Q: What does ML-DFT-r2SCAN give for Hf3Ti3Mn4Si6 (Pmmn)?
A: The hydrostatic bulk modulus is 133 GPa.

Q: What does ML-DFT-r2SCAN give for ScOsRuSn (F-43m)?
A: The hydrostatic bulk modulus is 196 GPa.

Task: estimate the ML-DFT-r2SCAN result for Sc4AuZr3 (#123).
Answer: hydrostatic bulk modulus 79 GPa

Task: estimate the ML-DFT-r2SCAN result for Ti4ScC4 (Cm).
Answer: hydrostatic bulk modulus 189 GPa

Task: estimate the ML-DFT-r2SCAN result for Ce5W3N8 (#166).
Answer: hydrostatic bulk modulus 196 GPa

Q: What does ML-DFT-r2SCAN give for LaHf2B2 (#139)?
A: The hydrostatic bulk modulus is 97 GPa.

Q: What does ML-DFT-r2SCAN give for Hf3V2Si3 (Cmcm)?
A: The hydrostatic bulk modulus is 158 GPa.

Q: What does ML-DFT-r2SCAN give for F6Ag6P17 (I-43m)?
A: The hydrostatic bulk modulus is 36 GPa.

Task: estimate the ML-DFT-r2SCAN result for Ca15Y2Zr4Al6Ga5 (P-4m2).
Answer: hydrostatic bulk modulus 42 GPa

Q: What does ML-DFT-r2SCAN give for DyRh2Ge2 (#139)?
A: The hydrostatic bulk modulus is 147 GPa.

Task: estimate the ML-DFT-r2SCAN result for Ba4LaBi5 (#123).
Answer: hydrostatic bulk modulus 33 GPa

Task: estimate the ML-DFT-r2SCAN result for MgPtY4 (I4/mcm).
Answer: hydrostatic bulk modulus 53 GPa

Q: What does ML-DFT-r2SCAN give for TiPd4Au5 (P-1)?
A: The hydrostatic bulk modulus is 168 GPa.

Task: estimate the ML-r2SCAN+rVV10 result for BaAl4Se7 (#7).
Answer: hydrostatic bulk modulus 35 GPa

Q: What does ML-DFT-r2SCAN give for Lu3BiS6 (#11)?
A: The hydrostatic bulk modulus is 66 GPa.

Task: estimate the ML-DFT-r2SCAN result for Ca3PtAl3 (#12).
Answer: hydrostatic bulk modulus 47 GPa